# Approximate values from a learned model for known or invented materials

Compound, Symmetry, Functional, Reflectivity for light of wavelength 633 nm [%]
hafnium aluminum silicide HfAlSi₄, Immm, ML-DFT (r2SCAN), 57.5